Estimates, from a fitted model

Columns: ML-estimated work function [eV]; ML-estimated thermal conductivity [W/(m K)]; ML-estimated highest optical mode frequency [cm^-1]; ML-estimated formation enthalpy [eV per atom]; ML-estimated Debye temperature [K]
Nd<sub>0.5</sub>Ca<sub>0.5</sub>B<sub>6</sub>: 2.92 37.3 1200 -0.43 859
CrPSe4 (C2/m): 4.93 3.32 490 -0.40 206
C1 Cl3 F6 Ge1 O1: 6.10 1.09 1600 -1.5 174
SiS: 5.10 10.3 540 -0.59 334
In1 Nd3 S1: 3.35 15.2 260 -1.1 219
EuAg2GeTe4: 4.97 0.58 210 -0.58 146
Li3Zr2Co2: 3.10 20.7 400 -0.11 274
Ga4Se3: 4.58 1.58 280 -0.59 254